Machine-learning estimates, not calculations

Calculations on a trigonal Ti6O(0001)/β-Mo2N(100) junction with surrogate r2SCAN+rVV10 yield a work of separation of 4.74 J/m².

Calculations on Pnma TiB(001) on I-42d AgGaS2(110) with surrogate r2SCAN+rVV10 (remark: this method failed a lab check: work of separation) yield a work of separation of 2.59 J/m².

Calculations on a fcc Th(100)/tetragonal Mo5Si3(110) junction with surrogate r2SCAN+rVV10 yield a work of separation of 3.19 J/m².

Calculations on a tetragonal NbAs(001)/C15 YNi2(110) junction with surrogate r2SCAN+rVV10 yield a work of separation of 4.41 J/m².